Fm-3m Pt(100) on I4/mcm TlInSe2(100), fit 4; ML-r2SCAN+rVV10 with HSE06 band edges (remark: this method failed a lab check); barrier height ΦBn: 0.3 eV
Zn(0001) contact to As2Se3(010); ML-r2SCAN+rVV10 with HSE06 band edges (remark: this method failed a lab check); barrier height ΦBn: 0.7 eV
TiTe2(0001) contact to hexagonal ZnS(0001)A [4H polytype]; ML-r2SCAN+rVV10 with HSE06 band edges (remark: this method failed a lab check); barrier height ΦBn: 1.3 eV
Nb3Au(100) contact to Y3TaO7(010); ML-r2SCAN+rVV10 with HSE06 band edges (remark: this method failed a lab check); barrier height ΦBn: 0.9 eV
Fm-3m Cu(100) on F-43m GaAs(110); ML-r2SCAN+rVV10 with HSE06 band edges (remark: this method failed a lab check); barrier height ΦBn: 0.7 eV
Nb(110) contact to AgInSe2(110); ML-r2SCAN+rVV10 with HSE06 band edges (remark: this method failed a lab check); barrier height ΦBn: -0.4 eV
TiSe2(0001) contact to BaZnO2(0001); ML-r2SCAN+rVV10 with HSE06 band edges (remark: this method failed a lab check); barrier height ΦBn: 2.6 eV
Pb(100) contact to InSb(110); ML-r2SCAN+rVV10 with HSE06 band edges (remark: this method failed a lab check); barrier height ΦBn: -0.1 eV
Mo(110) contact to Bi2Se3(0001); ML-r2SCAN+rVV10 with HSE06 band edges (remark: this method failed a lab check); barrier height ΦBn: -0.6 eV
P63/mmc RhTe(10-11) on Pbam Bi2Al4O9(010); ML-r2SCAN+rVV10 with HSE06 band edges (remark: this method failed a lab check); barrier height ΦBn: 1.3 eV
Cr(100) contact to PdO2(110) (Pnnm); ML-r2SCAN+rVV10 with HSE06 band edges (remark: this method failed a lab check); barrier height ΦBn: 0.5 eV
Fm-3m ScS(100) on I-42d ZnSiAs2(110); ML-r2SCAN+rVV10 with HSE06 band edges (remark: this method failed a lab check); barrier height ΦBn: 1.2 eV
Zr2Si(101) contact to LiCl(100); ML-r2SCAN+rVV10 with HSE06 band edges (remark: this method failed a lab check); barrier height ΦBn: 2.8 eV
TaAs(001) contact to In4Se3(010); ML-r2SCAN+rVV10 with HSE06 band edges (remark: this method failed a lab check); barrier height ΦBn: 0.1 eV
Pm-3m CoGa(110) on P213 FeSi(110); ML-r2SCAN+rVV10 with HSE06 band edges (remark: this method failed a lab check); barrier height ΦBn: 0.8 eV
P63/mcm Ti5Si3(0001) on P21/c HfO2(10-1); ML-r2SCAN+rVV10 with HSE06 band edges (remark: this method failed a lab check); barrier height ΦBn: 1.2 eV